Estimates, from a fitted model

ML-estimated band gap E_g [electron volts]:
SrCdGeO4: 3.87
Ba₁.₀₁Ag₀.₉₅Cu₀.₀₅Sb: 0.74
H₆Co₀.₀₄Pt₀.₉₆C₄S₆: 1.97
NiAl₂H₈: 3.29
Ag2ZnTeS2Se2: 1.57
Tl₂CaI₃Cl: 3.18
Bi₁₀S₁₄O (I4₁/acd): 1.13
Ca2P0.75ScSb0.25O6: 4.48